Estimated by a model fitted to DFT

| compound | theory | work of separation [J/m²] |
|---|---|---|
| P4/mmm FePt(001) on Pnma Ni2Si(001) | ML-estimated r2SCAN+rVV10 | 4.31 |
| Fm-3m LuS(100) on Pm-3m PdCu3(100) | ML-estimated r2SCAN+rVV10 | 2.69 |